ScHf2Ge2 (space group P4/mbm), (110) surface
functional: ML-r²SCAN
specific surface energy: 1.85 J/m^2

SnK4Se4 (space group P-43n), Sn interstitial, at the chemical potential limit most favorable to the defect
functional: ML-r²SCAN+rVV10 with HSE06 band edges
remark: further charges may be stable
formation energy with the Fermi level at midgap: 1.85 eV

CrHf2O7 (space group P21/m)
functional: ML-r²SCAN+rVV10
E_f: -2.91 eV per atom

Bi2Cs3Cl9 (space group P-3m1), Bi/Cs site exchange, charge: 0
functional: ML-r²SCAN+rVV10
formation energy of a pair of neighbouring anti-site defects: 2.86 eV

InFe7N8 (space group Cm), Fe monovacancy
functional: ML-HSE06
remark: further charges may be stable
trap level E_t − E_v (+1/0): 0.89 eV

interface between NbGa3 and c-BN(001)
functional: ML-r²SCAN
γ_int: 4.27 J/m^2

amorphous Co-B-Si (30 at.% B and 19 at.% Si, balance Co)
functional: ML-r²SCAN
remark: a learned potential made the glass; the modulus is about 15% above a fully relaxed glass's
elastic modulus: 211 GPa

ZrNaAs2N5 (space group C2/c)
functional: ML-r²SCAN
average LTC at 300 K excluding isotope scattering, from r2SCAN Boltzmann transport calculations: 3.7 W/(m·K)

Cd2BeTe3 (space group Cmc21), Te-on-Cd antisite
functional: ML-r²SCAN+rVV10 with HSE06 band edges
remark: further charges may be stable
trap level E_t − E_v (+1/0): 0.41 eV

Pt2Pd3Rh3 (space group Pmmm)
functional: ML-HSE06
predicted bandgap energy: 0.00 eV

Zn2Ca2KC6Cl (space group P3m1)
functional: ML-HSE06
predicted bandgap energy: 0.04 eV

Sr3Ir on an a-SiO2 substrate
functional: ML-r²SCAN
remark: a learned potential made the glass
ideal work of separation with unrelaxed surfaces: 2.38 J/m^2

RuAl(110) on SnO2(101) (rutile structure)
functional: ML-r²SCAN+rVV10
remark: this method failed a lab check
work of separation: 2.58 J/m^2

crystalline HfNbC2 on an a-ZrO2 substrate
functional: ML-r²SCAN
remark: a learned potential made the glass; this method failed a lab check
effective work function (EWF): 3.93 eV

Y0.5Bi0.5ScO3/BaZr0.5Sn0.5O3 on Sr0.5Pb0.5Hf0.25Ti0.75O3(001)
functional: an ML model of a dielectric-dependent hybrid with spin–orbit coupling
remark: this method failed a lab check
ΔE_c (BaZr0.5Sn0.5O3 relative to Y0.5Bi0.5ScO3): 1.12 eV

CuRh on an a-Al2O3 substrate
functional: ML-r²SCAN
remark: a learned potential made the glass
ideal work of separation with unrelaxed surfaces: 1.27 J/m^2

CsMnIrH6 (space group C2/c), at 300 K
functional: ML-r²SCAN
monoisotopic lattice thermal conductivity: 1.79 W/(m·K)

ZnCN2 (space group R-3m)
functional: ML-PBEsol
E_f: -0.05 eV per atom

InP covered by a-Ga0.8Hf0.2O1.37N0.15
functional: ML-r²SCAN with hybrid band edges
remark: a learned potential made the glass; this method failed a lab check
ΔE_c (Ga0.8Hf0.2O1.37N0.15 relative to InP): 1.03 eV

Rh host with Al solute at T = 600 K
functional: ML-r²SCAN
GB segregation free energy: -0.18 eV

amorphous B-Ga (43 at.% Ga, balance B)
functional: ML-r²SCAN
remark: a learned potential made the glass
density ρ: 5.33 g/cc

Sc48ZnPd14Rh2Au7 (space group P1)
functional: ML-r²SCAN
E_f: -0.62 eV per atom

HfCa2O4(110) surface (space group Pbam)
functional: ML-r²SCAN+rVV10
ionization potential: 4.22 eV

SnIn2Te (space group Fm-3m)
functional: ML-r²SCAN+rVV10
plasma frequency ω_p: 6.13 eV

Ca11Hg6Te11Se6 (space group Pmmn)
functional: ML-r²SCAN+rVV10
predicted bandgap energy: 0.90 eV

Ga2Se3(010) [Cc]/HfO2(100) [P42/nmc] stack
functional: ML-r²SCAN+rVV10 with HSE06 band edges
ΔE_v (Ga2Se3 relative to HfO2): 2.87 eV

I-42d CuBS2(110) on I4/mcm W5Si3(100)
functional: ML-r²SCAN+rVV10
remark: this method failed a lab check
work of separation: 1.38 J/m^2

PtF4(010) [Fdd2]/BaZrO3(110) [Pm-3m] stack
functional: ML-r²SCAN+rVV10 with HSE06 band edges
ΔE_v (PtF4 relative to BaZrO3): -0.80 eV

interface between ZrRuSi and GaAs(001)
functional: ML-r²SCAN with HSE06 band edges
remark: this method failed a lab check
Schottky barrier to the conduction band: 0.56 eV

PbF6(112) surface (space group C2/m)
functional: ML-r²SCAN+rVV10
specific surface energy: 0.16 J/m^2

amorphous Se-Ge-Te (28 at.% Ge and 25 at.% Te, balance Se)
functional: ML-r²SCAN+rVV10
remark: a learned potential made the glass
formation energy relative to the pure elements: -0.11 eV per atom

TiGaO3 (space group I41/a)
functional: ML-r²SCANh
static relative permittivity: 21.5